# Machine-learning estimates for possibly hypothetical materials (not first-principles results)

According to ML-r2SCAN meta-GGA, the (10-12) facet of TiZr2MgC2N2 in R-3m has an E_vac − EF of 3.61 eV.

According to ML-r2SCAN with hybrid band edges, amorphous Ba0.7Nd0.3O1.15 on 4H-SiC (remark: a learned potential made the glass; this method failed a lab check; 4f levels left out) has an electron barrier height of -0.46 eV.

According to ML-r2SCAN meta-GGA, Hg3Cd3Se2S4 in P-4m2 has a compression modulus of 56 GPa.

According to ML-r2SCAN with HSE06 band edges, the LaIr5/AlGaN2(10-10) metal-semiconductor junction (remark: this method failed a lab check) has an Ec − EF at the interface of 2.21 eV.